## BCo3YZn (P6/mmm, No. 191)
ML-r2SCAN meta-GGA results
G-modulus: 68 GPa

## amorphous Sb88Mg9La3 oxide
ML-r2SCAN meta-GGA results
remark: a learned potential made the glass
predicted band gap (tail states included): 2.42 eV

## BeCaHP (P3m1, No. 156), (11-20) surface plane
ML-r2SCAN meta-GGA results
ionization potential (IP): 4.73 eV

## Sr3Ca3Al2As (Pm-3m)
ML-r2SCAN meta-GGA results
formation energy from the elements: -0.46 eV/atom